Values estimated by a neural network for materials that may not exist (not simulated directly)

ML-r2SCAN+rVV10 run on MgBr2·10H2O (space group C2/m) finished: effective mass of electrons = 0.46 m_e